ML-HSE06 with spin–orbit coupling gives Zn0.5625Cd0.4375Se0.375Te0.625/CdS0.0625Se0.9375 on In0.625Ga0.375Sb(001) (remark: this method failed a lab check) a VBM of Zn0.5625Cd0.4375Se0.375Te0.625 relative to CdS0.0625Se0.9375 of 0.48 eV.